Estimates, from a fitted model

Columns: ML-estimated lattice thermal conductivity [W/mK]; ML-estimated heat of formation [eV atom⁻¹]
Bi4 Cs2 Hg1 S8 is 0.57 -0.58
Ag1 Al1 Be2 Te4 is 4.40 -0.42
In2 P1 Sn1 is 3.68 -0.15
Bi2 Ca2 Eu1 (P-3m1) is 2.17 -1.1
As1 Na1 Tm2 is 2.71 -0.78
Mn3Sn0.1Ge0.9 is 6.2 -0.14
Sb2 Sr2 Yb1 (P-3m1) is 1.56 -1.2
GdMo6S8 (R-3) is 3.81 -1.0
Na0.8K0.2B6Cl6 is 1.51 -0.9
Ge1 Os2 Ti1 is 12.4 -0.50
Ce1 Cu1 Sb1 (F-43m) is 2.94 -0.8
Al2 Ba5 Sb6 is 0.79 -1.0
Li1 Mn6 P4 is 6.2 -0.61
LuBi0.1Ge1.9 is 1.85 -0.62
Re3Sb7 is 3.39 0.02
P1 Rh1 Zn1 is 3.27 -0.56
Ba1 Rb2 Sn1 Te4 is 0.477 -1.1
Ca1 Sb2 Sn1 is 1.50 -0.52
Cu4 Ge1 P10 is 6.8 -0.18
Al4 Se3 (Pnnm) is 2.88 -0.71
Sm0.53Gd0.47Rh0.78Bi2.08 is 1.42 -0.70
As3 Cd3 Nd1 is 1.71 -0.58
SrMg2P2 is 6.4 -1.1
Sr0.94Fe1.2Os2.8Sb12.08 is 1.59 -0.20
Cd1 Sb2 Si1 (I-42d) is 4.23 -0.03
Gd6 S1 is 1.92 -0.62
RuGeSb6 is 1.73 -0.15
O0.0085Nb0.8415CoSb is 4.41 -0.36
Cu3GeN7 is 4.67 0.51
Ca1 Ge1 Se3 is 1.02 -1.1
Cu1 Nb1 Sr1 is 4.54 0.08
K1 Mo1 O2 is 15.5 -1.9